These calculated values have been blurred a little, so none is exact

When the -1 state of mobile interstitial N in CaF2 [Fm-3m] (fluorite-type, unpaired electrons: 2) is calculated with approximate r2SCAN, the diffusion barrier (in all three dimensions) is 0.24 eV.
When C-site Ge with an adjacent C vacancy, q = -2 in C (diamond-cubic) is calculated with approximate r2SCAN, the migration barrier (in all three dimensions) is 7.95 eV.
We ran approximate HSE06 on the interstitial Ta atom [0] in bulk 2H-WS2 (unpaired electrons: 5) (remark: If the spin changes on the way, to 1 unpaired electrons, the barrier in r2SCAN could be as low as 1.19 eV; If the spin changes on the way, to 1 unpaired electrons, the barrier in HSE06 could be as low as 1.63 eV; If the spin changes on the way, to 3 unpaired electrons, the barrier in r2SCAN could be as low as 1.25 eV; If the spin changes on the way, to 3 unpaired electrons, the barrier in HSE06 could be as low as 1.65 eV) and found that its rate-limiting migration barrier (within the (0 0 1) plane) is 2.06 eV.
We ran approximate HSE06 on S migration by the vacancy mechanism in GeO2 [P42/mnm] (rutile, on O's site, paired with a vacancy of O, charge +2) and found that its activation energy for migration (within the (0 0 1) plane) is 2.13 eV.
We ran approximate r2SCAN on the P interstitial in charge state -1 in HfZrO4 [Pc] (ordered ferroelectric) and found that its migration energy (along [0 0 1]) is 0.51 eV.
We ran approximate r2SCAN on Fe migration by the interstitial mechanism in Si2N2O [Cmc21] (orthorhombic, charge 0, unpaired electrons: 2) and found that its long-range migration barrier (along [0 0 1]) is 0.15 eV.
When substitutional Be on the Ga sublattice diffusing with a Ga vacancy, q = -4 in GaAs [F-43m] (zinc-blende) is calculated with approximate r2SCAN (remark: The guest and the vacancy have formal charges of one sign, so they may repel, and be kept together only by the definition), the migration barrier (in all three dimensions) is 1.67 eV.
We ran approximate HSE06 on Ni migration by the vacancy mechanism in ZnO [P63mc] (wurtzite, on Zn's site, paired with a vacancy of Zn, charge -2, unpaired electrons: 2) and found that its long-range migration barrier (within the (0 0 1) plane) is 1.69 eV.
When Mn(i) with charge +1 in Cu2O (cuprite, unpaired electrons: 4) is calculated with approximate r2SCAN (remark: In r2SCAN a form with the displaced host atom further from the guest, or the host further rearranged, lies up to 0.3 eV below the lowest compact form), the kinetic barrier to long-range diffusion (in all three dimensions) is 0.85 eV.
When Co interstitial with charge +1 in rhombohedral YOF (unpaired electrons: 2) is calculated with approximate r2SCAN (remark: In r2SCAN the search met a form with two or more host atoms on other elements' sites, 1.6 eV under the path's top), the migration barrier (within the (0 0 1) plane) is 2.25 eV.
When interstitial C in charge state -2 in LiTaO3 (rhombohedral) is calculated with approximate r2SCAN (remark: The lowest form's or the saddle's largest moves, in the smaller cell and then in HSE06, add up to over 0.8 Å, so HSE06's value is less sure), the migration barrier (in all three dimensions) is 1.67 eV.
We ran approximate r2SCAN on helium migration by the interstitial mechanism in Mo [Im-3m] (bcc) and found that its energy barrier for diffusion (excluding formation) (in all three dimensions) is 0.02 eV.
When the -2 state of Zr_B + V_B complex in cubic BN is calculated with approximate HSE06, the migration barrier (in all three dimensions) is 5.31 eV.
We ran approximate r2SCAN on Hf in interstitial configuration, q = +4 in tetragonal SrTiO3 and found that its migration barrier (in all three dimensions) is 3.32 eV.
When C on the O site paired with a O vacancy [0] in HfSiO4 (zircon-type) is calculated with approximate HSE06 (remark: In r2SCAN a form with the empty site further from the guest, or the host further rearranged, lies up to 0.8 eV below the lowest compact form), the migration barrier (along [1 0 0]) is 1.58 eV.
We ran approximate r2SCAN on Na migration by the interstitial mechanism in SiC [F-43m] (3C, charge +1) and found that its energy barrier for diffusion (excluding formation) (in all three dimensions) is 2.09 eV.